{"compound": "ZrV6ZnSb3", "space_group": "P2/m", "method": "ML-r2SCAN", "remark": "without LO-TO splitting", "highest zone-center phonon [cm-1]": 299}
{"compound": "BaZr2Si2", "space_group": "I4/mmm, tetragonal", "method": "ML-r2SCAN", "remark": "without LO-TO splitting", "highest zone-center phonon [cm-1]": 324}
{"compound": "NaMoAsS4", "space_group": "Pnma, orthorhombic", "method": "ML-r2SCAN+U", "remark": "without LO-TO splitting", "highest zone-center phonon [cm-1]": 458}
{"compound": "Fe2GeS4", "space_group": "I-42m, tetragonal", "method": "ML-r2SCAN+rVV10", "remark": "without LO-TO splitting", "highest zone-center phonon [cm-1]": 375}
{"compound": "La2Ge7Te10Pt7S14", "space_group": "C2/m, monoclinic", "method": "ML-r2SCAN+rVV10", "remark": "without LO-TO splitting", "highest zone-center phonon [cm-1]": 397}
{"compound": "Cs4CdSbAs", "space_group": "P-1, triclinic", "method": "ML-r2SCAN+rVV10", "remark": "without LO-TO splitting", "highest zone-center phonon [cm-1]": 216}
{"compound": "Cu3NbO3Se", "space_group": "R3m, rhombohedral", "method": "ML-r2SCAN+rVV10", "remark": "without LO-TO splitting", "highest zone-center phonon [cm-1]": 757}
{"compound": "Rb3FeO3", "space_group": "C2/m, monoclinic", "method": "ML-r2SCANh", "remark": "without LO-TO splitting", "highest zone-center phonon [cm-1]": 657}
{"compound": "Sr4Nb2O9", "space_group": "Pbcn, orthorhombic", "method": "ML-r2SCAN+U", "remark": "without LO-TO splitting", "highest zone-center phonon [cm-1]": 819}
{"compound": "BaIn2P2", "space_group": "P21/c, monoclinic", "method": "ML-r2SCAN", "remark": "without LO-TO splitting", "highest zone-center phonon [cm-1]": 303}
{"compound": "LuIrO4", "space_group": "P21/c, monoclinic", "method": "ML-r2SCAN", "remark": "without LO-TO splitting", "highest zone-center phonon [cm-1]": 733}
{"compound": "K2AgAs", "space_group": "Cm", "method": "ML-r2SCAN+rVV10", "remark": "without LO-TO splitting", "highest zone-center phonon [cm-1]": 215}
{"compound": "Sr3Sc4MnWO14", "space_group": "P1, triclinic", "method": "ML-r2SCAN+U", "remark": "without LO-TO splitting", "highest zone-center phonon [cm-1]": 793}
{"compound": "K12NaTl3W8O32", "space_group": "P21/m, monoclinic", "method": "ML-r2SCAN", "remark": "without LO-TO splitting", "highest zone-center phonon [cm-1]": 964}
{"compound": "CsLaTi2O6", "space_group": "P21/m, monoclinic", "method": "ML-PBE0", "remark": "without LO-TO splitting", "highest zone-center phonon [cm-1]": 885}
{"compound": "PrHfTaO6", "space_group": "P312", "method": "ML-HSE06", "remark": "without LO-TO splitting", "highest zone-center phonon [cm-1]": 758}